Machine-learning estimates, not calculations

estimated r²SCAN+rVV10 predicts that Immm V3B4(001)/Fm-3m PbS(100) (remark: this method failed a lab check: work of separation) has a work of separation of 2.36 J m⁻².

estimated r²SCAN+rVV10 predicts that P63/mmc Hf2S(10-12)/Pm-3m HfRu(110) has a work of separation of 3.76 J m⁻².

estimated r²SCAN+rVV10 predicts that Fm-3m Ir(111)/P42/mnm IrO2(110) has a work of separation of 2.47 J m⁻².

estimated r²SCAN+rVV10 gives Cmmm Nb5B6(010)/Im-3m Li(100) a work of separation of 2.15 J m⁻².

estimated r²SCAN+rVV10 predicts that MgO(001) with an AgMg(110) overlayer (remark: this method failed a lab check: a work of adhesion's change between two substrates) has a work of separation of 0.55 J m⁻².

estimated r²SCAN+rVV10 predicts that Pnnm NiSb2(010)/P-62m Pd2Si(11-21) has a work of separation of 1.54 J m⁻².

estimated r²SCAN+rVV10 gives Fm-3m Pt(110)/Fm-3m Ca(100) a work of separation of 4.12 J m⁻².

estimated r²SCAN+rVV10 predicts that Fm-3m PtSn2(110)/P21/m V2O5(001) (remark: this method failed a lab check: work of separation) has a work of separation of 0.68 J m⁻².